Neural-network predictions for materials that may not exist (not calculations)

We ran ML-DFT-r2SCAN on the (310) monoclinic UB₄O₈ surface (space group C2/c) and found that its ionization energy is 5.43 eV.